Machine-learning estimates, not calculations

[surrogate r2SCAN+rVV10] P-6m2 WC(10-10) on Fd-3m SrPd2(111): work of separation W_sep = 2.79 J/m^2